# Estimates from a network trained on simulations for materials that may not exist

ML-r2SCAN with HSE06's shift gives glassy Ti0.5Nb0.5O1.37N0.587 (remark: a learned potential made the glass; this method failed a lab check) an estimated Tauc gap of 3.14 eV.
ML-r2SCAN with HSE06's shift gives amorphous Al$_{21.2}$Ba$_{12.8}$Y$_{10.2}$O$_{47.4}$N$_{8.4}$ (remark: a learned potential made the glass; this method failed a lab check) an estimated Tauc gap of 4.01 eV.
ML-r2SCAN with HSE06's shift predicts that amorphous silicon-tellurium-sulfur (17 at.% Si, 63 at.% Te and 20 at.% S) (remark: a learned potential made the glass; this method failed a lab check) has an estimated Tauc gap of 0.73 eV.
ML-r2SCAN with HSE06's shift gives amorphous germanium-arsenic-tellurium (36 at.% Ge, 10 at.% As and 54 at.% Te) (remark: a learned potential made the glass; this method failed a lab check) an estimated Tauc gap of 0.47 eV.
ML-r2SCAN with HSE06's shift predicts that amorphous Si$_{9.3}$Zr$_{9}$Sc$_{7.7}$Nb$_{7.3}$O$_{66.6}$ (remark: a learned potential made the glass; this method failed a lab check) has an estimated Tauc gap of 4.64 eV.
ML-r2SCAN with HSE06's shift gives amorphous germanium-antimony-selenium (17 at.% Ge, 15 at.% Sb and 68 at.% Se) (remark: a learned potential made the glass; this method failed a lab check) an estimated Tauc gap of 1.64 eV.
ML-r2SCAN with HSE06's shift gives amorphous Ta$_{15.7}$Ti$_{15.1}$O$_{69.3}$ (remark: a learned potential made the glass; this method failed a lab check) an estimated Tauc gap of 4.23 eV.
ML-r2SCAN with HSE06's shift gives amorphous Ge$_{2}$SbS$_{2}$ (remark: a learned potential made the glass; this method failed a lab check) an estimated Tauc gap of 0.60 eV.
ML-r2SCAN with HSE06's shift gives amorphous Hf74B19Ge7 oxide (remark: a learned potential made the glass; this method failed a lab check) an estimated Tauc gap of 5.53 eV.
ML-r2SCAN with HSE06's shift predicts that amorphous Al$_{20.9}$Si$_{10.6}$Ta$_{2.9}$B$_{2.2}$O$_{63.3}$ (remark: a learned potential made the glass; this method failed a lab check) has an estimated Tauc gap of 5.57 eV.
ML-r2SCAN with HSE06's shift predicts that amorphous germanium-selenium-sulfur (16 at.% Ge, 74 at.% Se and 10 at.% S) (remark: a learned potential made the glass; this method failed a lab check) has an estimated Tauc gap of 1.72 eV.
ML-r2SCAN with HSE06's shift predicts that amorphous germanium-silicon-antimony-selenium (26 at.% Ge, 30 at.% Si, 9 at.% Sb and 35 at.% Se) (remark: a learned potential made the glass; this method failed a lab check) has an estimated Tauc gap of 0.93 eV.
ML-r2SCAN with HSE06's shift gives amorphous Si$_{25.1}$W$_{10.8}$O$_{27.6}$N$_{36.6}$ (remark: a learned potential made the glass; this method failed a lab check) an estimated Tauc gap of 3.40 eV.
ML-r2SCAN with HSE06's shift predicts that amorphous Hf$_{16.5}$Si$_{8.1}$W$_{6.5}$O$_{68.8}$ (remark: a learned potential made the glass; this method failed a lab check) has an estimated Tauc gap of 4.34 eV.
ML-r2SCAN with HSE06's shift predicts that amorphous Bi$_{26.7}$B$_{11.9}$Hf$_{3.8}$O$_{41.4}$N$_{16.1}$ (remark: a learned potential made the glass; this method failed a lab check) has an estimated Tauc gap of 2.75 eV.
ML-r2SCAN with HSE06's shift predicts that amorphous bismuth-zirconium-tellurium-sulfur (12 at.% Bi, 12 at.% Zr, 12 at.% Te and 64 at.% S) (remark: a learned potential made the glass; this method failed a lab check) has an estimated Tauc gap of 1.45 eV.
ML-r2SCAN with HSE06's shift predicts that amorphous Ta$_{28.6}$Lu$_{4.9}$Zr$_{1.8}$O$_{29.1}$N$_{35.6}$ (remark: a learned potential made the glass; this method failed a lab check) has an estimated Tauc gap of 3.12 eV.
ML-r2SCAN with HSE06's shift predicts that amorphous antimony-tellurium (2 at.% Sb and 98 at.% Te) (remark: a learned potential made the glass; this method failed a lab check) has an estimated Tauc gap of 0.45 eV.
ML-r2SCAN with HSE06's shift predicts that amorphous Ta$_{19.3}$Mg$_{7.9}$Hf$_{2.9}$Ti$_{2.6}$O$_{67.3}$ (remark: a learned potential made the glass; this method failed a lab check) has an estimated Tauc gap of 4.60 eV.
ML-r2SCAN with HSE06's shift predicts that amorphous Si60Sc40 oxynitride with 50% N (remark: a learned potential made the glass; this method failed a lab check) has an estimated Tauc gap of 4.27 eV.
ML-r2SCAN with HSE06's shift predicts that amorphous Hf$_{30.7}$Si$_{2.7}$O$_{66.7}$ (remark: a learned potential made the glass; this method failed a lab check) has an estimated Tauc gap of 5.55 eV.
ML-r2SCAN with HSE06's shift predicts that amorphous zinc-tellurium-selenium (25 at.% Zn, 70 at.% Te and 5 at.% Se) (remark: a learned potential made the glass; this method failed a lab check) has an estimated Tauc gap of 0.77 eV.
ML-r2SCAN with HSE06's shift gives glassy 57SiO2–39.4MgO–3.6Li2O (mol%) (remark: a learned potential made the glass; this method failed a lab check) an estimated Tauc gap of 6.04 eV.
ML-r2SCAN with HSE06's shift predicts that amorphous Si67Al28N5 oxynitride with 29% N (remark: a learned potential made the glass; this method failed a lab check) has an estimated Tauc gap of 5.54 eV.
ML-r2SCAN with HSE06's shift predicts that amorphous Hf73Ca27 oxynitride with 10% N (remark: a learned potential made the glass; this method failed a lab check) has an estimated Tauc gap of 4.39 eV.
ML-r2SCAN with HSE06's shift predicts that amorphous germanium-antimony-selenium-sulfur (14 at.% Ge, 34 at.% Sb, 26 at.% Se and 26 at.% S) (remark: a learned potential made the glass; this method failed a lab check) has an estimated Tauc gap of 1.10 eV.
ML-r2SCAN with HSE06's shift predicts that amorphous Ti$_{25.9}$Pb$_{5.8}$Bi$_{4.3}$O$_{64}$ (remark: a learned potential made the glass; this method failed a lab check) has an estimated Tauc gap of 3.67 eV.
ML-r2SCAN with HSE06's shift gives amorphous Ta$_{21.2}$Mg$_{6.7}$Hf$_{4.2}$O$_{67.9}$ (remark: a learned potential made the glass; this method failed a lab check) an estimated Tauc gap of 4.80 eV.
ML-r2SCAN with HSE06's shift predicts that amorphous Si$_{23.4}$Mg$_{17.7}$O$_{47.7}$N$_{11.2}$ (remark: a learned potential made the glass; this method failed a lab check) has an estimated Tauc gap of 5.41 eV.
ML-r2SCAN with HSE06's shift gives amorphous Mo75Hf25 oxide (remark: a learned potential made the glass; this method failed a lab check) an estimated Tauc gap of 4.02 eV.
ML-r2SCAN with HSE06's shift gives amorphous calcium-tellurium-selenium (25 at.% Ca, 35 at.% Te and 40 at.% Se) (remark: a learned potential made the glass; this method failed a lab check) an estimated Tauc gap of 1.21 eV.
ML-r2SCAN with HSE06's shift predicts that amorphous La$_{29.4}$Ta$_{6}$Ge$_{1.9}$O$_{62.8}$ (remark: a learned potential made the glass; this method failed a lab check) has an estimated Tauc gap of 5.06 eV.